Machine-learning estimates, not calculations

surrogate r²SCAN+rVV10 gives a Ba2ZnAs2(010)/Ca3SiO(001) stack a W_sep of 0.8 J/m2.
surrogate r²SCAN+rVV10 predicts that a ScPt3(100)/YSi(001) stack has a W_sep of 3.64 J/m2.
surrogate r²SCAN+rVV10 gives Zn(0001) on B-ended YB2(0001) (aluminium diboride structure) (remark: this method has passed no lab check, and failed one on pairs that react) a W_sep of 2.75 J/m2.
surrogate r²SCAN+rVV10 gives a Nb3Sn(100)/NaCl(100) stack (remark: this method failed a lab check: work of separation) a W_sep of 0.61 J/m2.
surrogate r²SCAN+rVV10 predicts that a ZrS2(0001)/CsAgO(110) stack has a W_sep of 0.4 J/m2.
surrogate r²SCAN+rVV10 gives Ce(111)/BaO-terminated BaTiO3(001) (cubic perovskite type) (remark: this method failed a lab check: a work of adhesion's change between two substrates) a W_sep of 1.1 J/m2.
surrogate r²SCAN+rVV10 gives a CaTi2O4(001)/MoP(0001) stack a W_sep of 3.12 J/m2.
surrogate r²SCAN+rVV10 gives Fd-3m LiGa(111) on F-43m CdS(111)B (remark: this method failed a lab check: work of separation) a W_sep of 1.23 J/m2.
surrogate r²SCAN+rVV10 gives a VIr3(110)/SnO2(110) stack (remark: this method failed a lab check: work of separation) a W_sep of 1.98 J/m2.
surrogate r²SCAN+rVV10 predicts that P63/mmc Re(0001) on Pm-3n Nb3Ge(110) has a W_sep of 4.78 J/m2.
surrogate r²SCAN+rVV10 predicts that Cr(110) on Co-ended CoSi(111) (FeSi structure) (remark: this method has passed no lab check, and failed one on pairs that react) has a W_sep of 3.76 J/m2.
surrogate r²SCAN+rVV10 gives an Ir4Si5(10-1)/Li3P(0001) stack (remark: this method failed a lab check: work of separation) a W_sep of 1.45 J/m2.
surrogate r²SCAN+rVV10 gives a BAs(110)/Na4OI2(001) stack a W_sep of 0.27 J/m2.
surrogate r²SCAN+rVV10 predicts that a MgF2(100)/BeSe(110) stack has a W_sep of 0.87 J/m2.
surrogate r²SCAN+rVV10 predicts that a Ti2GaN(0001)/HfRu(111) stack has a W_sep of 4.87 J/m2.
surrogate r²SCAN+rVV10 predicts that a Fe(110)/Bi(0001) stack has a W_sep of 1.51 J/m2.
surrogate r²SCAN+rVV10 gives a Ni(100)/BaNb4O6(001) stack a W_sep of 1.87 J/m2.
surrogate r²SCAN+rVV10 gives a Co2FeAl(110)/BAs(110) stack (remark: this method failed a lab check: work of separation) a W_sep of 2.53 J/m2.
surrogate r²SCAN+rVV10 gives a Rh(110)/Ta2O5(110) stack (remark: this method failed a lab check: work of separation) a W_sep of 1.57 J/m2.
surrogate r²SCAN+rVV10 gives an IrSi(101)/Ta2C(10-10) stack a W_sep of 5.33 J/m2.
surrogate r²SCAN+rVV10 predicts that a CaZn2As2(0001)/V2MoO8(010) stack has a W_sep of 1.07 J/m2.
surrogate r²SCAN+rVV10 predicts that a Nb2Se3(10-1)/K2PtS2(001) stack (remark: this method failed a lab check: work of separation) has a W_sep of 0.38 J/m2.
surrogate r²SCAN+rVV10 gives a ZrTe5(010)/VB2(10-11) stack a W_sep of 0.7 J/m2.
surrogate r²SCAN+rVV10 gives a Ta2C(10-10)/Mo3Al2C(100) stack a W_sep of 5.81 J/m2.